Properties predicted by machine learning for materials that may not exist (not simulated directly):

Calculations on MgMoO3(TeO3) (space group R3) with ML-r²SCAN+rVV10 shifted to the HSE06 gap yield an estimated onset above band gap of 0.159 eV.